ML-r2SCAN gives Na2Sb(O2)4 (space group P21/c, No. 14) a ρ of 3.3 g/cm3.
ML-HSE06 gives Ca6TeSe5 (space group C2/m) a ρ of 3.9 g/cm3.
ML-r2SCAN predicts that Mg2Ti5Mn6C5N2 (space group R3m, No. 160) has a ρ of 5.2 g/cm3.
ML-r2SCAN+rVV10 gives CeHf2TiPb2O12 (space group C2/c, No. 15) a ρ of 8.4 g/cm3.
ML-r2SCAN predicts that W2Mn3Ge (space group R-3m, No. 166) has a ρ of 13 g/cm3.
ML-r2SCAN gives PtRh4Cu (space group P4/mmm) a ρ of 14 g/cm3.
ML-r2SCAN gives Zr6Ni16Sn7 (space group Fm-3m, No. 225) a ρ of 8.8 g/cm3.
ML-r2SCAN+rVV10 gives Zn2GaGeSnAs5 (space group C2221) a ρ of 5.4 g/cm3.